Surrogate-model predictions

Q: What does ML-r²SCAN+rVV10 give for zinc-blende ZnTe(100) with a sodalite-type Ca<sub>4</sub>Al<sub>6</sub>O<sub>13</sub>(100) overlayer?
A: The ideal work of separation is 0.74 J/m².

Q: What does ML-r²SCAN+rVV10 give for P63mc ZnO(0001)A on R3m ZrCl2(0001)?
A: The ideal work of separation is 0.47 J/m².

Q: What does ML-r²SCAN+rVV10 give for wurtzite-derived Zn<sub>2</sub>PN<sub>3</sub>(100) with an orthorhombic Pd<sub>7</sub>Se<sub>4</sub>(100) overlayer (remark: this method failed a lab check: work of separation)?
A: The ideal work of separation is 1.48 J/m².

Task: estimate the ML-r²SCAN+rVV10 result for Im-3m Fe(111) on F-43m GaP(110) (remark: this method failed a lab check: work of separation).
Answer: ideal work of separation 2.73 J/m²

Q: What does ML-r²SCAN+rVV10 give for α-Mg<sub>3</sub>Sb<sub>2</sub>(01-11) with a trigonal SrMg<sub>2</sub>Sb<sub>2</sub>(0001) overlayer?
A: The ideal work of separation is 0.61 J/m².

Q: What does ML-r²SCAN+rVV10 give for Ag(001) on Co-ended CoSi(111) (FeSi structure) (remark: this method has passed no lab check, and failed one on pairs that react)?
A: The ideal work of separation is 2.16 J/m².

Q: What does ML-r²SCAN+rVV10 give for hexagonal Tb(10-10) with a cubic CoSi<sub>2</sub>(110) overlayer?
A: The ideal work of separation is 3.55 J/m².

Task: estimate the ML-r²SCAN+rVV10 result for cubic Ge(110) with a cubic Ta<sub>3</sub>Al<sub>2</sub>C(110) overlayer (remark: this method failed a lab check: work of separation).
Answer: ideal work of separation 3.08 J/m²

Q: What does ML-r²SCAN+rVV10 give for the Si<sub>3</sub>N<sub>4</sub>(0001) (α-silicon nitride type)–Ag(111) interface (remark: this method failed its lab check)?
A: The ideal work of separation is 0.79 J/m².

Task: estimate the ML-r²SCAN+rVV10 result for cubic YZn(100) with an orthorhombic Ni<sub>2</sub>Ge(001) overlayer.
Answer: ideal work of separation 3.55 J/m²

Task: estimate the ML-r²SCAN+rVV10 result for orthorhombic Ba<sub>2</sub>ZnBi<sub>2</sub>(011) with a tetragonal FePt(100) overlayer (remark: this method failed a lab check: work of separation).
Answer: ideal work of separation 1.98 J/m²

Task: estimate the ML-r²SCAN+rVV10 result for trigonal AgScSe<sub>2</sub>(10-10) with a tetragonal TaAs(103) overlayer (remark: this method failed a lab check: work of separation).
Answer: ideal work of separation 0.65 J/m²

Q: What does ML-r²SCAN+rVV10 give for cubic RuAl(100) with a face-centered cubic Ag(110) overlayer?
A: The ideal work of separation is 2.91 J/m².

Q: What does ML-r²SCAN+rVV10 give for cubic ErSb(100) with a tetragonal TiAl(001) overlayer?
A: The ideal work of separation is 2.59 J/m².

Task: estimate the ML-r²SCAN+rVV10 result for chalcopyrite MgGeP<sub>2</sub>(110) with a cubic MgAu(111) overlayer (remark: this method failed a lab check: work of separation).
Answer: ideal work of separation 1.38 J/m²

Task: estimate the ML-r²SCAN+rVV10 result for the scheelite-type HfGeO<sub>4</sub>(112)–Al(111) interface (remark: this method failed a lab check: a work of adhesion's change between two substrates).
Answer: ideal work of separation 2.03 J/m²

Q: What does ML-r²SCAN+rVV10 give for orthorhombic Ba<sub>3</sub>P<sub>4</sub>(110) with an orthorhombic Zn<sub>2</sub>SnO<sub>4</sub>(001) [spinel (100)] overlayer?
A: The ideal work of separation is 1.41 J/m².

Q: What does ML-r²SCAN+rVV10 give for rhombohedral KHoS<sub>2</sub>(10-14) with a tetragonal TiAl(001) overlayer (remark: this method failed a lab check: work of separation)?
A: The ideal work of separation is 1.81 J/m².

Q: What does ML-r²SCAN+rVV10 give for CaFe2O4-type SrIn<sub>2</sub>O<sub>4</sub>(100) with a rhombohedral CdCl<sub>2</sub>(0001) overlayer?
A: The ideal work of separation is 0.34 J/m².

Task: estimate the ML-r²SCAN+rVV10 result for cubic CoSi(100) with a β′-NbRu(101) overlayer.
Answer: ideal work of separation 4.34 J/m²

Q: What does ML-r²SCAN+rVV10 give for hexagonal AuSn(10-10) with an orthorhombic Ni<sub>2</sub>Ge(101) overlayer?
A: The ideal work of separation is 1.94 J/m².

Q: What does ML-r²SCAN+rVV10 give for δ-Ni<sub>2</sub>Si(100) with a cubic CoAl(100) overlayer?
A: The ideal work of separation is 5.24 J/m².

Task: estimate the ML-r²SCAN+rVV10 result for the TiSi<sub>2</sub>(111) (C54 type)–Sr(001) interface (remark: this method has passed no lab check, and failed one on pairs that react).
Answer: ideal work of separation 1.57 J/m²

Q: What does ML-r²SCAN+rVV10 give for trigonal CaCd<sub>2</sub>P<sub>2</sub>(0001) with a tetragonal ZrO<sub>2</sub>(001) overlayer?
A: The ideal work of separation is 0.91 J/m².

Q: What does ML-r²SCAN+rVV10 give for cubic ZrO<sub>2</sub>(110) with a cubic Rb<sub>2</sub>PbCl<sub>6</sub>(110) overlayer?
A: The ideal work of separation is 0.44 J/m².

Q: What does ML-r²SCAN+rVV10 give for P-3m1 PdTe2(0001) on P63mc CdS(10-10) (remark: this method failed a lab check: work of separation)?
A: The ideal work of separation is 0.49 J/m².

Q: What does ML-r²SCAN+rVV10 give for α2-Ti<sub>3</sub>Al(0001) with a delafossite PtCoO<sub>2</sub>(0001) overlayer?
A: The ideal work of separation is 7.86 J/m².

Q: What does ML-r²SCAN+rVV10 give for R-3m NaLuS2(0001) on Fd-3m Si(110)?
A: The ideal work of separation is 0.47 J/m².

Task: estimate the ML-r²SCAN+rVV10 result for orthorhombic GeSe(001) with an AlB2-type YSi<sub>2</sub>(11-20) overlayer (remark: this method failed a lab check: work of separation).
Answer: ideal work of separation 0.62 J/m²

Task: estimate the ML-r²SCAN+rVV10 result for Fd-3m LuRh2(110) on P63/mmc MnBi(10-10).
Answer: ideal work of separation 2.6 J/m²

Task: estimate the ML-r²SCAN+rVV10 result for cubic Th<sub>3</sub>P<sub>4</sub>(110) with a hexagonal Mn<sub>5</sub>Ge<sub>3</sub>(10-10) overlayer (remark: this method failed a lab check: work of separation).
Answer: ideal work of separation 1.92 J/m²

Task: estimate the ML-r²SCAN+rVV10 result for cubic Cu<sub>3</sub>Au(100) with a face-centered cubic Ni(111) overlayer.
Answer: ideal work of separation 3.77 J/m²